Crystal & Symmetry & System & Theory & Result \\
\hline
La4N2S3 & No. 62 & - & ML-r2SCAN+rVV10 shifted to the HSE06 gap & direct absorption at 589 nm 0 per μm \\
Lu2Ge2O7 & No. 227 & (111) face & ML-r2SCAN & tensile surface stress averaged over directions 0.3 N/m \\
LaGa & C2/m & - & ML-r2SCAN & resistivity times mean free path along best axis 26 ×10⁻¹⁶ Ω m² \\
HfZr2TiCo4Sb4 & P21 & (101) surface & ML-r2SCAN+rVV10 & estimated gap at face 0.1 eV \\